# Properties predicted by machine learning (not first-principles results)

ML-r2SCAN run on Sn3Ga6Sc2 (P-62m) finished: bare plasma frequency ωpl = 4.12 eV
ML-r2SCAN run on Cu4In2Mn4TiSc (P4/mmm) finished: bare plasma frequency ωpl = 3.20 eV
ML-r2SCAN run on Ir2Rh3Cr3 (Immm) finished: bare plasma frequency ωpl = 4.54 eV
ML-r2SCAN run on Au3Ir2 (P2_1/c) finished: bare plasma frequency ωpl = 4.12 eV
ML-r2SCAN run on Sr2InAl (P4/mmm) finished: bare plasma frequency ωpl = 5.05 eV
ML-r2SCAN, from the Fermi surface run on Rh5Mo4Zn5V4 (P4mm) finished: average Drude plasma frequency = 2.97 eV
ML-r2SCAN run on InNi8Ca3 (R3m) finished: bare plasma frequency ωpl = 2.80 eV
ML-r2SCAN+rVV10 run on La8SiCr4S3 (R-3m) finished: bare plasma frequency ωpl = 1.58 eV
ML-r2SCAN run on ZnMgNiGa (F-43m) finished: bare plasma frequency ωpl = 7.23 eV
ML-r2SCAN run on Ir9Hf2Y (Pmmm) finished: bare plasma frequency ωpl = 4.64 eV
ML-r2SCAN run on CoLa2 (Pnma) finished: bare plasma frequency ωpl = 2.79 eV
ML-r2SCAN run on Pd5Ni7 (P6_322) finished: bare plasma frequency ωpl = 5.14 eV
ML-r2SCAN run on Ga2La5 (Ibam) finished: bare plasma frequency ωpl = 2.26 eV
ML-r2SCAN run on Sn2Ba3Ge4 (C2/m) finished: bare plasma frequency ωpl = 1.77 eV
ML-r2SCAN+rVV10, from the Fermi surface run on Th3BaAs4 (R-3m) finished: average Drude plasma frequency = 3.09 eV
ML-r2SCAN run on Sr8Sb (Im-3m) finished: bare plasma frequency ωpl = 1.86 eV
ML-r2SCAN run on Ru2In (P6_3/mmc) finished: bare plasma frequency ωpl = 4.73 eV
ML-r2SCAN run on CuMoN2 (P-6m2) finished: bare plasma frequency ωpl = 3.11 eV
ML-r2SCAN+rVV10 run on Bi5Sn3La6Sb2 (P-31m) finished: bare plasma frequency ωpl = 2.65 eV
ML-r2SCAN run on Ga6Au3Sr2 (P-62m) finished: bare plasma frequency ωpl = 4.01 eV
ML-r2SCAN run on Y6Co2Bi (Immm) finished: bare plasma frequency ωpl = 1.39 eV
ML-r2SCAN+rVV10 run on Ti7Th7HfPuTe32 (P2/m) finished: bare plasma frequency ωpl = 1.14 eV
ML-r2SCAN run on Al9TiNb2 (P4/mmm) finished: bare plasma frequency ωpl = 3.91 eV
ML-r2SCAN run on Co6AuCa (P4/mmm) finished: bare plasma frequency ωpl = 4.58 eV
ML-r2SCAN run on Pd6CrRu (P4/mmm) finished: bare plasma frequency ωpl = 3.87 eV
ML-r2SCAN run on MoCu9Mn3Ti4Sc5 (P3m1) finished: bare plasma frequency ωpl = 2.05 eV
ML-r2SCAN run on La4RhPt2 (Pbam) finished: bare plasma frequency ωpl = 2.58 eV
ML-r2SCAN run on LaPt2Ge3 (I4/mmm) finished: bare plasma frequency ωpl = 4.05 eV
ML-r2SCAN run on Y2Pt3GaSn4 (P-4m2) finished: bare plasma frequency ωpl = 4.20 eV
ML-r2SCAN run on Y10VNi2Ge4S12 (P4) finished: bare plasma frequency ωpl = 1.76 eV
ML-r2SCAN run on Zr3RuCu2 (P-3m1) finished: bare plasma frequency ωpl = 3.59 eV
ML-r2SCAN run on La2Si2GeSb3Pt9 (P-4m2) finished: bare plasma frequency ωpl = 3.73 eV